# Estimates from a network trained on simulations for possibly hypothetical materials (not first-principles results)

ML-r2SCAN+rVV10 with HSE06 band edges run on NiAl(110) on SiC(11−20) (4H structure) finished: Schottky barrier to the conduction band = 1.51 eV